Learned estimates of DFT results for materials that may not exist (not first-principles results):

compound, space group, method, Θ_D [K]
Nb2Co, Cm, ML-r²SCAN, 350
In5Pt6Ru9Si, Cm, ML-r²SCAN, 337
O8ScSi6, Fm-3m, ML-r²SCAN, 608
CaSn3(P2O7)2, Pmn21, ML-r²SCAN, 336
Ba5AuGa19, I4mm, ML-r²SCAN, 258
AlGa7Ge8Mg7YZn16, Fmmm, ML-r²SCAN, 274
Ca2O4Pt, Cmce, ML-r²SCAN, 433
B6Rh21Zr2, Fm-3m, ML-r²SCAN, 448
In2TaV, P4/mmm, ML-r²SCAN, 283
SrIr4O8, P3m1, ML-r²SCAN, 304
Ag3GaMg2, P4/mmm, ML-r²SCAN, 247
ordered Hf0.5Zr0.5Se3, Pm, ML-r2SCAN+rVV10, 219
Cu3Ir3MnNb6Ni6, Pm, ML-r²SCAN, 377
Ba2CaCu2, P4/mbm, ML-r²SCAN, 161
AuNi4Ru, Pnma, ML-r²SCAN, 383
Sr2MgSO6, P21/c, ML-r2SCAN+U, 614
CLa4PSe2, P2/m, ML-r²SCAN, 306
FeRh4Ti4, C2/m, ML-r²SCAN, 373
AlGa2Sb3, I-4m2, ML-r2SCAN+rVV10, 276
titanium carbide, Fm-3m, ML-r²SCAN, 958
AsBiY2, R-3m, ML-r2SCAN+rVV10, 278
PdSi3, Cmme, ML-r²SCAN, 445
Ag2FeGa8, C2/m, ML-r²SCAN, 238
IrPdScTa, F-43m, ML-r²SCAN, 209